{"compound": "monoclinic VPaLiO5", "space_group": "C2/c, monoclinic", "system": "missing vanadium atom (Va_V), in the growth that favours it most", "method": "ML-r²SCAN with HSE06 band edges", "remark": "further charges may be stable", "formation energy ΔE_f with the Fermi level at the center of the bandgap [eV]": 2.59}
{"compound": "orthorhombic CdCeCsSe3", "space_group": "Cmcm, orthorhombic", "system": "C incorporated on the Cd sublattice (C_Cd)", "method": "ML-HSE", "remark": "further charges may be stable", "acceptor ionization energy (0/−) [eV]": 2.00}
{"compound": "CuAu(101)/molybdenum monoboride (110) (α-MoB structure) stack", "method": "ML-r²SCAN+rVV10", "remark": "this method failed a lab check", "ideal work of separation [J m-2]": 2.86}
{"compound": "tetragonal GaIrHoAl", "space_group": "I-4m2, tetragonal", "method": "ML-r²SCAN", "ħω_p [eV]": 3.42}
{"compound": "monoclinic GeSi2As3", "space_group": "Cm, monoclinic", "method": "ML-r²SCAN+D4", "G [GPa]": 21.6}
{"compound": "Zn3InAlN4", "space_group": "Pna21", "system": "(100) surface", "method": "ML-r²SCAN", "surface energy σ [J m-2]": 1.49}
{"compound": "A15 tungsten", "system": "dilute Ru impurity", "method": "ML-r²SCAN", "heat of solution with respect to the pure elemental solute [eV]": 0.11}
{"compound": "amorphous Fe59P20Mo9B12", "method": "ML-r²SCAN", "remark": "a learned potential made the glass", "material density [g/cc]": 7.11}
{"compound": "4H-SiC(000-1)/Hf2Ga3 interface", "method": "ML-r²SCAN", "energy per unit interface area [J m-2]": 1.72}
{"compound": "In0.125Al0.1875Ga0.6875P/In0.5Al0.3125Ga0.1875As0.8125P0.1875 heterostructure, coherently strained to (001)-oriented ZnTe", "method": "ML-HSE06 with spin–orbit coupling", "remark": "this method failed a lab check", "ΔE_v (In0.125Al0.1875Ga0.6875P relative to In0.5Al0.3125Ga0.1875As0.8125P0.1875) [eV]": 0.04}
{"compound": "Zn0.375Cd0.625S0.0625Se0.9375/In0.8125Ga0.1875As0.875P0.125 heterostructure, coherently strained to (001)-oriented GaSb", "method": "ML-HSE06 with spin–orbit coupling", "remark": "this method failed a lab check", "ΔE_c (In0.8125Ga0.1875As0.875P0.125 relative to Zn0.375Cd0.625S0.0625Se0.9375) [eV]": -0.39}
{"compound": "melt-quenched amorphous Ba0.45Al0.38Hf0.17O1.36", "method": "ML-r²SCAN with HSE06's shift", "remark": "a learned potential made the glass; this method failed a lab check", "predicted Tauc gap [eV]": 5.15}
{"compound": "orthorhombic Ga2Zn2Hf3", "space_group": "Immm, orthorhombic", "method": "ML-r²SCAN", "G [GPa]": 82}
{"compound": "tetragonal BiAuTe2", "space_group": "I-42m, tetragonal", "method": "ML-r²SCAN", "electronic contribution to the dielectric constant from r2SCAN": 21.4}
{"compound": "orthorhombic La5CN4", "space_group": "Amm2, orthorhombic", "system": "(071) face", "method": "ML-r²SCAN", "surface energy σ [J m-2]": 0.71}
{"compound": "Zr5Pb3 on AlAs(001)", "method": "ML-r²SCAN", "energy per unit interface area [J m-2]": 0.09}